# Predictions of a model fitted to DFT for known or invented materials (not calculations)

Compound	Symmetry	System	Method	Remark	Result
MgZr2Al	P4/mmm	-	ML-r2SCAN	-	plasma frequency 3.70 eV
bilayer MgAl2Se4	-	-	ML-r2SCAN+rVV10	this method failed a lab check	work of separation W_sep 0.234 J/m^2
ordered Hf0.5Zr0.5RhSb	P-4m2	-	ML-r2SCAN	-	formation energy from the elements -1.09 eV per atom
Y6Zn5Sn	Cmmm	-	ML-r2SCAN	-	formation energy from the elements -0.46 eV per atom
Ti3MnIrRh	P4/mmm	(001) face	ML-r2SCAN	-	work function 3.91 eV
KYHP3S10	P-1	-	ML-r2SCAN	without LO-TO splitting	maximum zone-center phonon frequency (no LO-TO splitting) 1137 cm⁻¹
Gd2Sc3InTe2	P3m1	-	ML-r2SCAN	-	predicted bandgap 0.00 eV
Mn2IrPt2	Cmmm	-	ML-r2SCAN	-	predicted bandgap 0.00 eV
K2CaP2O6	C2/m	-	ML-r2SCAN	-	predicted bandgap 5.61 eV
YFeO3 (yttrium orthoferrite)	Pnma	(011) face, from the bulk band edges	ML-r2SCAN+U	-	E_vac − E_VBM 5.63 eV
ScB2 on BP(110)	-	-	ML-r2SCAN with HSE06 band edges	this method failed a lab check	Schottky barrier Φn 1.31 eV
KMgP3O9	P-6c2	Mg and K on each other's sites, charge: 0	ML-r2SCAN	-	total energy change on exchanging the positions of two nearby atoms 3.46 eV
stack of two Ca2Al2Te5 monolayers	-	-	ML-r2SCAN+rVV10	this method failed a lab check	work of separation W_sep 0.228 J/m^2
Na3InGaS9	P2_1/c	-	ML-rev-vdW-DF2	-	formation energy from the elements -0.66 eV per atom
Al0.5625Ga0.4375N/ZnO on In0.375Al0.625N(0001)	-	-	ML-HSE06+SOC	this method failed a lab check	conduction band offset (ZnO relative to Al0.5625Ga0.4375N) -0.93 eV
Ta6CN3	R3	-	ML-r2SCAN	-	predicted bandgap 0.00 eV
film of amorphous La0.9Ga0.1O1.5 on InP	-	-	ML-r2SCAN with hybrid band edges	a learned potential made the glass; this method failed a lab check	conduction band offset (La0.9Ga0.1O1.5 minus InP) 2.51 eV
CuHgTeI	Pna2_1	(011) face	ML-r2SCAN+rVV10	-	E_vac − E_VBM 5.13 eV
Cu8V7MoO32	P1	at 300 K	ML-r2SCAN+U	-	isotope-pure lattice thermal conductivity (LTC) 3.01 W/m-K
In3Ge6N11	P4bm	-	ML-HSE06	-	predicted bandgap 2.73 eV
monolayer GeSe on Ti(0001)	-	-	ML-r2SCAN+rVV10 with HSE06 band edges	this method failed a lab check	Schottky barrier Φn 1.15 eV
LiAgCdSnSe4	I-4	temperature: 300	ML-r2SCAN+D4	-	average LTC at 300 K excluding isotope scattering, from r2SCAN Boltzmann transport calculations 1.33 W/m-K
ordered In0.5Al0.5As0.5P0.5	I2_12_12_1	(013) face	ML-r2SCAN	-	γ_surf 0.85 J/m^2
AlB2 (aluminum diboride)	P6/mmm	-	ML-PBEsol	-	ρ(300 K) 3.41 micro-ohm cm
ML SnO supported on NbS2	-	-	ML-r2SCAN+rVV10	-	rigid work of separation 0.30 J/m^2
ML GaTe supported on TiTe2	-	-	ML-r2SCAN+rVV10	-	rigid work of separation 0.24 J/m^2
Si-Y-O-N glass (cation ratio Si:Y = 67:33, N/(N+O) = 0.3)	-	-	ML-HSE06	a learned potential made the glass	predicted band gap (tail states included) 4.57 eV
Zr6SiNi10Ru	R3m	-	ML-r2SCAN	-	bulk modulus 182 GPa
Fm-3m LiF(100) on P63/mmc Lu(10-10)	-	-	ML-r2SCAN+rVV10	this method failed a lab check	W_sep 0.73 J/m^2
Y10AuCu3	P6_3/mmc	neutral vacant copper site (Va_Cu), Cu-rich	ML-r2SCAN	-	E_form 0.91 eV
Sc2(CN2)3 (scandium carbodiimide)	C2/m	-	ML-r2SCAN	-	orientation-averaged linear expansion coefficient α(300 K) 9.1 10⁻⁶/K
AgZn2InS4	I-42m	-	ML-HSE06	-	electronic dielectric constant 5.53